Estimates, from a fitted model

# ML-estimated second-order elastic constant C33 [GPa]; ML-estimated volume per atom [Å³/atom]
Lu0.8Tm0.2Ni2B2C: 298 10.6
InCo2F9: 80 13.0
OAs: 49.7 17.4
Mn0.98Mg0.01Sr0.01Ti0.1Ge0.9O3 (R-3c): 247 11.3
HoPS4: 89 23
GaCO3: 150 9.7
KN0.9Sb2.1: 58 28
GdSbO4: 267 13.1
TiB1.6745Mg0.2955: 376 9.9
CuCS3: 87 19.3
Na0.99Fe0.74Ni0.26O2 (R-3m): 215 10.5
SnMo5Se2: 213 17.5
SiN: 131 12.0
KI3: 26.1 44
AlS: 38.1 21
EuSb4Pb4ClO15: 135 15.3
PdCo0.99Ca0.01O2 (R-3m): 604 10.4
Mg0.035Hf0.0011Zr0.034Al0.93N: 336 10.7
Al2CrF9: 155 12.0
LuNi2Ge2C: 239 13.8
AlCoNd: 116 19.2
BeN2: 342 8.0
Ho0.1Tb0.9: 71 32
YbHo2H7O8: 143 9.1